Surrogate-model predictions

Q: What does estimated r²SCAN+rVV10 give for I4/mmm Sr4As2O (110) covered by I4/mmm Bi2O2Te (112)?
A: The work of separation W_sep is 1.01 J m⁻².

Task: estimate the estimated r²SCAN+rVV10 result for P21/c La2SiO5 (010) covered by P63/mmc Mg (0001) (remark: this method failed a lab check: work of separation).
Answer: work of separation W_sep 0.85 J m⁻²

Q: What does estimated r²SCAN+rVV10 give for Cmcm CaSO4(100) on Fm-3m Li2S(111)?
A: The work of separation W_sep is 0.38 J m⁻².

Task: estimate the estimated r²SCAN+rVV10 result for I-42m Ag2BaGeS4(100) on P63/mmc SrIn2P2(0001).
Answer: work of separation W_sep 1.25 J m⁻²